ML-r2SCAN+rVV10 predicts that triclinic ordered ZnS₀.₂₅Se₀.₇₅ [P1] (at 300 K) has an isotopically pure lattice thermal conductivity of 15.0 W/(m K).